# Approximate values from a learned model (not first-principles results)

crystal; functional; remark; energy of formation [eV atom⁻¹]
a-Te-As-Ge (29 at.% As and 11 at.% Ge, balance Te); ML-r2SCAN+rVV10; a learned potential made the glass; 0.10
a-Se-S-Ge-Si (25 at.% S, 23 at.% Ge and 14 at.% Si, balance Se); ML-r2SCAN+rVV10; a learned potential made the glass; -0.33
amorphous indium zinc magnesium oxide (Zn/(In+Zn+Mg) = 0.25, Mg/(In+Zn+Mg) = 0.24); ML-r2SCAN+rVV10; a learned potential made the glass; -1.94
a-S-Ga (12 at.% Ga, balance S); ML-r2SCAN+rVV10; a learned potential made the glass; -0.11
Fe-B-Hf metallic glass (13 at.% B and 7 at.% Hf, balance Fe); ML-r²SCAN; a learned potential made the glass; 0.04
a-Se-Te-Sb (31 at.% Te and 29 at.% Sb, balance Se); ML-r2SCAN+rVV10; a learned potential made the glass; -0.07
amorphous silicon gallium oxide (Ga/(Si+Ga) = 0.36); ML-r2SCAN+rVV10; a learned potential made the glass; -2.60
amorphous Ti69La31 oxide; ML-r2SCAN+rVV10; a learned potential made the glass; -3.52
amorphous Ag58Ga20In11Zn11 oxide; ML-r2SCAN+rVV10; a learned potential made the glass; -1.20
amorphous Si81Al13Li6 oxide; ML-r2SCAN+rVV10; a learned potential made the glass; -2.97
a-Se-Te-Ge (29 at.% Te and 22 at.% Ge, balance Se); ML-r2SCAN+rVV10; a learned potential made the glass; -0.09
a-Se-In-Mg-Te (21 at.% In, 12 at.% Mg and 11 at.% Te, balance Se); ML-r2SCAN+rVV10; a learned potential made the glass; -0.56
amorphous phosphorus hafnium barium oxide (Hf/(P+Hf+Ba) = 0.41, Ba/(P+Hf+Ba) = 0.16); ML-r2SCAN+rVV10; a learned potential made the glass; -3.16
a-Te-S-La (37 at.% S and 13 at.% La, balance Te); ML-r2SCAN+rVV10; a learned potential made the glass; -0.36
a-ITZO (In:Sn:Zn = 83:11:6); ML-r2SCAN+rVV10; a learned potential made the glass; -1.76
a-SiMgBON (28.8 at.% Si, 9.4 at.% Mg, 2.9 at.% B, 34.2 at.% O and 24.7 at.% N); ML-r2SCAN+rVV10; a learned potential made the glass; -2.09
Co-B-W metallic glass (36 at.% B and 3 at.% W, balance Co); ML-r²SCAN; a learned potential made the glass; -0.03
Ta-C metallic glass (35 at.% C, balance Ta, mass density 2.252 g cm⁻³); ML-r2SCAN+rVV10; a learned potential made the glass; -0.21
amorphous niobium aluminum boron oxide (Al/(Nb+Al+B) = 0.26, B/(Nb+Al+B) = 0.23); ML-r2SCAN+rVV10; a learned potential made the glass; -2.84
amorphous zirconium magnesium oxide (Mg/(Zr+Mg) = 0.46); ML-r2SCAN+rVV10; a learned potential made the glass; -3.38
amorphous Sn80Ge13Ag7 oxide; ML-r2SCAN+rVV10; a learned potential made the glass; -1.67
Mo-Zr-P-Nb metallic glass (24 at.% Zr, 20 at.% P and 13 at.% Nb, balance Mo); ML-r²SCAN; a learned potential made the glass; -0.32
a-AlLaON (30.2 at.% Al, 11.2 at.% La, 51.6 at.% O and 7 at.% N); ML-r2SCAN+rVV10; a learned potential made the glass; -3.13
amorphous In84La8Sn8 oxide; ML-r2SCAN+rVV10; a learned potential made the glass; -1.93
amorphous Si75La19Zr6 oxynitride with 35% N; ML-r2SCAN+rVV10; a learned potential made the glass; -2.45
amorphous Bi-doped B₂O₃ (9 cation % Bi); ML-r2SCAN+rVV10; a learned potential made the glass; -2.44
a-Ge-Te-Se-Sb (31 at.% Te, 11 at.% Se and 2 at.% Sb, balance Ge); ML-r2SCAN+rVV10; a learned potential made the glass; 0.06
a-PON (34 at.% P, 27.7 at.% O and 38.3 at.% N); ML-r2SCAN+rVV10; a learned potential made the glass; -1.36
a-As-Ge-Te (34 at.% Ge and 27 at.% Te, balance As); ML-r2SCAN+rVV10; a learned potential made the glass; 0.10
a-Al-Te-S-Se (31 at.% Te, 20 at.% S and 3 at.% Se, balance Al); ML-r2SCAN+rVV10; a learned potential made the glass; -0.61
amorphous Si75C25 at 2.531 g/cm³; ML-r2SCAN+rVV10; a learned potential made the glass; 0.25
a-C-H-Si-O (23 at.% H, 14 at.% Si and 11 at.% O, balance C, mass density 2.405 g cm⁻³); ML-r2SCAN+rVV10; a learned potential made the glass; -0.21